Approximate values: calculated results with some random noise added.

For the hole barrier for a tetragonal V8N(100)/orthorhombic LaAsTe(001) stack (remark: this method failed a lab check: a barrier's change between two metals on one substrate), the approximate r2SCAN+rVV10 with HSE06 band edges value is about 0.1 eV.
Checked the approximate r2SCAN+rVV10 with HSE06 band edges hole barrier for a cubic TaC(100)/cubic BP(100) stack (remark: this method failed a lab check: a barrier's change between two metals on one substrate) and got about 1.16 eV.
For the hole barrier of AlP(001) with a Pb overlayer (remark: this method failed a lab check: a barrier's change between two contacts on one III–V crystal; this method failed a lab check: a barrier's change between two nitrides or other such compounds on Si or Ge), approximate r2SCAN with HSE06 band edges yields 1.3 eV.
The table lists the approximate r2SCAN with HSE06 band edges hole barrier for Si(111) with a CoSi2 overlayer, with Bi segregated at the interface (remark: this method failed its lab check) as 0.8 eV.
We consider Sc3Si5 on ZnO(000-1) (remark: this method failed its lab check), for which the approximate r2SCAN with HSE06 band edges hole barrier is 1.9 eV.
For a system consisting of monolayer α-In2Se3 (octahedral In down) on Ru(11-20) (remark: the sheet didn't stay whole; this method failed a lab check: a barrier's change between two contacts, against spectra), the approximate r2SCAN+rVV10 with HSE06 band edges hole barrier is about 1.8 eV.
The approximate r2SCAN with HSE06 band edges hole barrier for GaP(100) with a Co2Si overlayer (remark: this method failed a lab check: a barrier's change between two contacts on one III–V crystal; this method failed a lab check: a barrier's change between two nitrides or other such compounds on Si or Ge) is about 0.53 eV.
Approximate r2SCAN with HSE06 band edges | Ca2N on ZnO(000-1) (remark: this method failed its lab check) | hole barrier | 3.4 eV
Method: approximate r2SCAN with HSE06 band edges; property: hole barrier; structure: ZnO(10-10) with a PdSi overlayer (remark: this method failed its lab check); value: about 2.6 eV.
[approximate r2SCAN with hybrid band edges] The hole barrier for the 4H-SiC–Al0.8Zr0.2O1.6 interface (remark: a learned potential made the glass) is about 2.28 eV.
Checked the approximate r2SCAN with hybrid band edges hole barrier for the single-layer WSe2–Si0.2Hf0.8O2 interface (remark: a learned potential made the glass; this method failed its lab check) and got about 3.35 eV.
As for ZnS(001) with an YB12 overlayer (remark: this method failed its lab check), the hole barrier with approximate r2SCAN with HSE06 band edges comes out at about 2.5 eV.
The approximate r2SCAN with HSE06 band edges value of the hole barrier for GaSb(100) with a TaRu overlayer (remark: this method failed its lab check) is 0.56 eV.
The predicted hole barrier for Fm-3m TiN(100) on Pna21 CdP2(100) (remark: this method failed a lab check: a barrier's change between two metals on one substrate), using approximate r2SCAN+rVV10 with HSE06 band edges, is 1.34 eV.
